Estimates, from a fitted model

For each compound: ML-estimated lattice constant c [ångströms]; ML-estimated enthalpy of formation [eV/atom]; ML-estimated bulk modulus [GPa]; ML-estimated room-temperature thermal conductivity [W/m·K]; ML-estimated highest phonon frequency [cm⁻¹]
Ag₉O₅Tl (R-3c, no. 167) 11.04, -0.23, 67, 0.76, 520
Ta₀.₉₉Nb₀.₀₁N₀.₈₁O₀.₁₃ (P-62m, no. 189) 5.92, -1.25, 302, 20.3, 700
Co₀.₉₆₉Nb₃S₅.₈₂Te₀.₁₈ (P6₃22, no. 182) 12.27, -1.14, 89, 3.18, 420
Al₄Ho (I4/m, no. 87) 6.40, -0.35, 80, 28.5, 360
LaRb₂Sb₂ (I4/mmm, no. 139) 16.18, -0.81, 21.1, 0.99, 160
YRh4Si4 (I41/acd) 8.79, -0.95, 188, 16.1, 460
Cs₂Li₁₂OSn₃ (R-3m, no. 166) 19.74, -0.55, 21.4, 0.91, 440
Mg₂.₉₉Mn₀.₀₁Sb₀.₄₉Bi₁.₅Te₀.₀₁ (P-3m1, no. 164) 7.91, -0.37, 40.6, 1.14, 250
C₂CsInN₂ (R-3, no. 148) 10.97, -0.03, 22.8, 1.95, 2100
shandite-type Pb₂Pd₃S₂ 13.98, -0.43, 66, 2.91, 310
Ca3Sc2O5Fe2As2 (I4/mmm) 18.47, -2.48, 94, 2.71, 580
Co₂Nb₉S₆ (P-62m, no. 189) 5.08, -0.85, 144, 3.50, 400
Au₂Ge₂Y (I4/mmm, no. 139) 10.68, -0.50, 104, 21.4, 240
CuMgSm (P-62m, no. 189) 3.919, -0.22, 54, 13.8, 230
Sb₂SmZn₂ (P-3m1, no. 164) 7.19, -0.57, 57, 9.9, 190
Sr₀.₉₆Ce₀.₀₄Ag₂Si₂ (I4/mmm, no. 139) 10.97, -0.30, 77, 43.7, 370